Estimated by a model fitted to DFT

* bulk 2H-tungsten disulfide, interstitial lithium (Liᵢ) diffusion, singly positive: ML-DFT-r2SCAN migration barrier 0.58 eV
* corundum alumina, oxygen-vacancy-assisted migration of oxygen-site phosphorus, net charge 0: estimated DFT-HSE06 migration barrier 3.81 eV
* rutile titanium dioxide, interstitial gold (Auᵢ) diffusion, doubly positive: ML-predicted DFT-HSE06 migration barrier 0.74 eV
* bixbyite yttrium oxide, interstitial manganese (Mnᵢ) diffusion, singly positive: estimated DFT-r2SCAN migration barrier 0.77 eV
* 3C-silicon carbide, interstitial nickel (Niᵢ) diffusion, doubly positive: ML-DFT-HSE06 migration barrier 2.9 eV
* wurtzite zinc oxide, interstitial tellurium (Teᵢ) diffusion, net charge +6: estimated DFT-HSE06 migration barrier 2.44 eV
* rhombohedral lithium tantalate, interstitial arsenic (Asᵢ) diffusion, triply positive: surrogate DFT-r2SCAN migration barrier 1.85 eV
* InGaZnO4 in P2/m, Mn migration by the interstitial mechanism, ordered crystalline, charge 0: ML-DFT-r2SCAN migration barrier 0.38 eV
* wurtzite gallium nitride, interstitial iron (Feᵢ) diffusion, net charge 0: ML-estimated DFT-r2SCAN migration barrier 0.91 eV
* wurtzite aluminum nitride, interstitial chromium (Crᵢ) diffusion, doubly positive: surrogate DFT-r2SCAN migration barrier 2.33 eV
* In2O3 in Ia-3, Ag migration by the interstitial mechanism, bixbyite, charge +2: ML-DFT-HSE06 migration barrier 1.2 eV
* fluorite-type nickel disilicide, silicon-vacancy-assisted migration of silicon-site tin: ML-predicted DFT-r2SCAN migration barrier 1.75 eV
* zinc-blende boron arsenide, interstitial zirconium (Zrᵢ) diffusion, singly positive: ML-predicted DFT-r2SCAN migration barrier 2.99 eV
* wurtzite beryllium oxide, beryllium-vacancy-assisted migration of beryllium-site arsenic, singly negative: estimated DFT-r2SCAN migration barrier 2.77 eV
* garnet YAG, interstitial tungsten (Wᵢ) diffusion, net charge 0: ML-estimated DFT-HSE06 migration barrier 1.17 eV
* tetragonal zirconia, interstitial titanium (Tiᵢ) diffusion, net charge +4: ML-estimated DFT-HSE06 migration barrier 2.45 eV
* monoclinic hafnium oxide, interstitial nickel (Niᵢ) diffusion, singly positive: ML-estimated DFT-HSE06 migration barrier 2.6 eV
* ordered ferroelectric Hf₀.₅Zr₀.₅O₂, interstitial manganese (Mnᵢ) diffusion, doubly positive: ML-DFT-r2SCAN migration barrier 2.4 eV
* Mo in Im-3m, O migration by the vacancy mechanism, bcc, on Mo's site, paired with a vacancy of Mo: surrogate DFT-r2SCAN migration barrier 1.28 eV
* bcc tantalum, tantalum-vacancy-assisted migration of tantalum-site gallium: surrogate DFT-r2SCAN migration barrier 1 eV
* zinc-blende gallium arsenide, interstitial carbon (Cᵢ) diffusion, doubly positive: ML-predicted DFT-r2SCAN migration barrier 1 eV
* zinc-blende ZnTe, interstitial germanium (Geᵢ) diffusion, net charge +4: surrogate DFT-HSE06 migration barrier 1.45 eV
* ZrSiO4 in I41/amd, Ge migration by the interstitial mechanism, zircon-type, charge +4: ML-DFT-HSE06 migration barrier 1.06 eV
* rock-salt titanium carbide, titanium-vacancy-assisted migration of titanium-site indium: surrogate DFT-r2SCAN migration barrier 5.36 eV